Values estimated by a neural network for real and hypothetical materials (not first-principles results).

[ML-r²SCAN] Zr2MoNi (P4/mmm, no. 123): estimated E_g = 0.00 eV
[ML-r2SCAN+rVV10] Cmcm ZrSi2(010) on P212121 BeO2H2(011) (remark: this method failed a lab check): W_sep = 0.96 J m⁻²
[ML-HSE] AuP10 (P-1, no. 2), Au monovacancy (remark: further charges may be stable): acceptor level (-1/0) above E_v = 0.29 eV
[ML-r2SCAN+rVV10] C28H46Pb (P-1): electron effective mass = 3.2 m0
[ML-HSE06+SOC] In0.875Ga0.125As/In0.1875Al0.25Ga0.5625As0.3125Sb0.6875 on GaAs(001) (remark: this method failed a lab check): valence band discontinuity ΔE_v (positive if higher in In0.875Ga0.125As) = -0.52 eV
[ML-r2SCAN+U] SrGa2NiF9 (R3): electron effective mass = 3.1 m0
[ML-r²SCAN] Nb3CrW4 (P4/mmm, no. 123): ΔE_f = 0.05 eV/atom
[an ML model of the study of a defect (r2SCAN, against HSE06's band edges)] La2O3 (lanthanum(III) oxide) (P-3m1, no. 164), interstitial Fe (remark: further charges may be stable): ΔH_f of the defect at E_F = E_VBM + E_g/2 in its most favorable growth limit = 2.66 eV
[ML-r²SCAN] InSnTaO6 (P321), (11-21) surface: ionization potential (IP) = 6.98 eV
[ML-HSE06+SOC] junction between In0.375Al0.625Sb and AlAs0.75Sb0.25 on a (001) GaSb substrate (remark: this method failed a lab check): valence band discontinuity ΔE_v (positive if higher in In0.375Al0.625Sb) = 0.50 eV
[ML-r²SCAN] amorphous Al31.9Hf7.1Y5.3O26.7N28.9 (remark: a learned potential made the glass): static dielectric constant = 13.2
[ML-r²SCAN] Dy4Ta3Ti4Ge8 (I4/mmm, no. 139): shear modulus μ = 76 GPa
[an ML model of the study of a defect (r2SCAN+rVV10, against HSE06's band edges)] ordered In0.2Ga0.8As0.9P0.1 (P1, no. 1), interstitial H (remark: further charges may be stable): ΔH_f of the defect at E_F = E_VBM + E_g/2 in its most favorable growth limit = 1.94 eV
[ML-r2SCAN+U] Bi2PtMnO6(111) (C2/c, no. 15), from the bulk band edges: ionization potential (IP) = 4.54 eV
[ML-r2SCAN with HSE06 band edges] CaAlTaO5 (C2/c, no. 15), Y substitutional on Ca (remark: further charges may be stable): donor level (0/+1) above E_v = 4.95 eV
[ML-r²SCAN] HfSnF6 (C2/m, no. 12): effective mass of holes = 1.28 m0
[ML-r2SCAN+rVV10 with HSE06 band edges] InSbSe (Cm), As on Se's site, in the growth that favours it most (remark: further charges may be stable): ΔH_f (E_F = E_VBM + E_g/2) = 0.60 eV
[ML-r²SCAN] SeAuGa (P-62m, no. 189), neutral Se monovacancy, Se-rich conditions: formation enthalpy = 2.27 eV
[ML-r²SCAN] FeInAl2 (P4/mmm, no. 123): estimated E_g = 0.00 eV
[ML-r²SCAN] SrZnAs2O7 (P-1): low-frequency dielectric constant = 10.2
[ML-r2SCAN+rVV10 with HSE06 band edges] monolayer GaTe on Rh(110) (remark: this method failed a lab check): electron Schottky barrier = 0.86 eV
[ML-r²SCAN] B3S4F (P21/c, no. 14), at T = 300 K: lattice thermal conductivity without isotope scattering = 4.6 W/m·K
[ML-HSE] TlSbS2 (P21/c), Sb vacancy (remark: further charges may be stable): donor level (0/+1) above E_v = 0.61 eV
[ML-DD-r2SCANH with spin-orbit coupling] SnMn2O8 (P213, no. 198): estimated E_g = 3.76 eV
[ML-r2SCAN+rVV10 with HSE06 band edges] Ba(110) on NaTaO3(120) (orthorhombic perovskite structure): electron Schottky barrier = -0.27 eV
[ML-r2SCAN+rVV10 with HSE06 band edges] RaAt2 (Fm-3m, no. 225), At monovacancy (remark: further charges may be stable): acceptor level (-1/0) above E_v = 3.59 eV
[ML-r2SCAN+rVV10] AgAuCl6 (C2/m, no. 12): ΔE_f = -0.46 eV/atom
[ML-r2SCAN+rVV10] two-layer CrS2F2 slab (remark: this method failed a lab check): work of separation W_sep = 0.279 J m⁻²
[ML-r²SCAN] Ti3RuIr2Pt2Zn (Amm2, no. 38): bulk modulus B_0 = 240 GPa
[ML-r2SCAN+rVV10] Ni(001) on B-ended VB2(0001) (aluminium diboride structure) (remark: this method failed a lab check): W_sep = 5.02 J m⁻²
[ML-r2SCAN+rVV10 with HSE06 band edges] cubic GeTe(100) on top of BaZrO3(100): valence band discontinuity ΔE_v (positive if higher in GeTe) = 3.07 eV
[ML-r²SCAN] amorphous iron-tantalum-boron-phosphorus (70 at.% Fe, 5 at.% Ta, 8 at.% B and 17 at.% P) (remark: a learned potential made the glass): mass density (ρ) = 7.78 g cm⁻³